ML-HSE06 predicts that SnGeTe2 (space group Cc) has an electronic permittivity of 28.
ML-HSE06 gives Zn2CaAs2 (space group P-3m1) an electronic permittivity of 10.
ML-r²SCAN gives Zn(AsF6)2 (space group P-1) an electronic permittivity of 2.1.
ML-r²SCAN predicts that SnHfCa2O6 (space group P-1) has an electronic permittivity of 3.9.
ML-HSE06 gives Mg2CuLaS4 (space group Cmcm) an electronic permittivity of 6.1.
ML-HSE06 predicts that CoPbPu2O6 (space group Amm2) has an electronic permittivity of 5.5.
ML-r²SCAN gives Cr15Ta16TeO88 (space group R3m) an electronic permittivity of 4.3.
ML-r²SCAN predicts that Sn2Mg2AsP3 (space group C2) has an electronic permittivity by r2SCAN of 9.
ML-r²SCAN+U and HSE06 gives FeLa2O4 (space group P4/n) an electronic permittivity of 4.5.
ML-HSE06 predicts that TlPN2 (space group Pca21) has an electronic permittivity of 5.9.
ML-r²SCAN gives Al2GeSe4 (space group Cccm) an electronic permittivity of 9.
ML-r²SCAN predicts that SnCrAuS3 (space group Cmcm) has an electronic permittivity of 13.
ML-r²SCAN gives C6H4Se4N2·H2Se (space group P-1) an electronic permittivity by r2SCAN of 4.7.
ML-r²SCAN predicts that In2PdO5 (space group Pnma) has an electronic permittivity by r2SCAN of 7.3.
ML-r²SCAN and r²SCAN+rVV10 predicts that P2MoS6 (space group P3m1) has an electronic permittivity of 7.6.
ML-r²SCAN predicts that Ga4SrO7 (space group C2/c) has an electronic permittivity by r2SCAN of 3.1.